Machine-learning estimates, not calculations

{"compound": "Os (0001)–Ca-terminated CaZrO3 (010) interface", "method": "ML-r2SCAN+rVV10", "remark": "this method failed a lab check: a work of adhesion's change between two substrates", "W_sep [J m-2]": 1.27}
{"compound": "Cmc21 Cs2Se3(110) on R-3m Ba2PCl(0001)", "method": "ML-r2SCAN+rVV10", "W_sep [J m-2]": 0.43}